Ba2MgIrO6 (Fm-3m) | ML-r²SCAN and HSE06 | optical refractive index: 2.29